Machine-learning estimates, not calculations

## 4H-SiC, +1 state of substitutional In on the Si sublattice diffusing with a Si vacancy
surrogate r2SCAN results
activation energy for migration: 6.7 eV

## HfO2 [Pca21], vanadium migration by the interstitial mechanism, polar orthorhombic, charge +1
ML-predicted r²SCAN results
migration barrier: 2.4 eV

## rutile TiO2, Co on interstitial sites carrying total charge +1
ML-estimated r2SCAN results
migration barrier: 0.89 eV